Values estimated by a neural network for possibly hypothetical materials:

Calculations on the (211) surface of TaSi23 (Pm-3n) with ML-r²SCAN yield a surface energy per unit area of 1.23 J/m².
Calculations on Li(110) on Mo-ended SrMoO3(001) (cubic perovskite structure) with ML-r2SCAN+rVV10 (remark: this method failed a lab check) yield a reversible work per unit area to separate the interface into two free surfaces of 2.14 J/m².
Calculations on Si0.57Nb0.43O2.21 glass with ML-r2SCAN with HSE06's shift (remark: a learned potential made the glass; this method failed a lab check) yield an estimated Tauc optical gap of 4.64 eV.
Calculations on the In0.1875Ga0.8125P/AlAs0.6875P0.3125 interface, (001) orientation, at the in-plane lattice constant of GaAs with ML-HSE06+SOC (remark: this method failed a lab check) yield a conduction-band offset (second layer minus the first layer) of -0.23 eV.
Calculations on the (0 4 1) surface of orthorhombic CsAlCd2Pb3S7 (C2221) with ML-r2SCAN+rVV10 yield a surface energy per unit area of 0.41 J/m².
Calculations on the (0 1 0) surface of triclinic Ca3Al2Cr3GaO12 (P-1) (from the bulk band edges) with ML-HSE yield a valence band maximum below the vacuum level of 5.95 eV.
Calculations on monoclinic Li5AlW4N8 (Pc) with ML-r²SCAN yield an average lattice thermal conductivity κ_L at 300 K without isotope scattering (Boltzmann transport equation, r2SCAN) of 39 W/m-K.
Calculations on barium diffusion via vacancies in monoclinic BaSi(PO4)2 (C2/m) (ion charge: 2, path: the easiest) with ML-r2SCAN on a learned potential's paths yield a migration barrier E_m of 2.14 eV.
With ML-HSE, we obtain for the (1 0 0) surface of orthorhombic ordered CdSi0.5Ge0.5As2 (Pnma) (from the bulk band edges) a valence band maximum below the vacuum level of 5.11 eV.
With ML-r2SCAN+rVV10, we obtain for amorphous Al70Mg21Zr9 oxide (remark: a learned potential made the glass) a formation energy per atom of -3.22 eV atom⁻¹.
With ML-HSE, we obtain for rhombohedral Hf5In31Sb38 (R-3m) an estimated VBM–CBM gap of 0.00 eV.
With ML-r2SCAN and r2SCAN+rVV10, we obtain for Li3TaSe2S2 (Cmm2) a high-frequency relative permittivity of 3.59.
With ML-r2SCAN+rVV10, we obtain for Cmcm Y3Ge4(001) on Pm-3m CsPbCl3(100) (remark: this method failed a lab check) a work per unit area to separate the interface into two free surfaces of 1.06 J/m².
With ML-HSE, we obtain for rhombohedral Ba4Ti3Nb2O15 (R-3m) an estimated VBM–CBM gap of 3.62 eV.
Calculations on tetragonal Sr3Cu10AgAs7 (I-4) with ML-HSE yield an estimated VBM–CBM gap of 0.00 eV.
With ML-r²SCAN, we obtain for orthorhombic Na2GeS3 (Cmc21) a CBM effective mass of 0.85 m₀.